Estimates, from a fitted model

# ML-estimated low-frequency dielectric constant; ML-estimated bulk modulus [GPa]; ML-estimated highest optical mode frequency [cm⁻¹]; ML-estimated bandgap [eV]; ML-estimated θ_D [K]
W5La2O18 is 13 67 995 3.72 300
Cs4Sr8Pb7O24 is 16 78 617 2.03 280
Cd2Si is 23 63 208 0.51 270
BaSnGd2O6 is 19 135 684 4.50 390
Fe3MnO10Sr2Ta is 28 148 756 1.76 450
erbium(III) hydride (ErH3) is 16 90 1523 2.55 420
Cu2PdO4 is 11 133 630 1.02 350
NbTiSmO6 is 34 145 860 3.54 480
Li0.01Na0.04Ti0.02Ni0.93O is 12 185 535 3.70 590
CsTa0.69Nb0.31O3 is 43 61 877 3.70 270
CaSr2Si4B2O14 (space group I-42m, tetragonal) is 7.8 105 1251 7.18 580
LiSeN is 9 22.5 1210 2.11 250
Ge0.4Si0.6O2 is 5.2 44.2 1105 7.09 480
Ti0.99Y0.01O2 is 57 205 816 3.20 740
BeAlGeO4(OH) is 7.1 137 1773 6.38 710
Sr0.04Ba2.96Nb2CaO9 (space group P-3m1, trigonal) is 44 125 814 3.74 440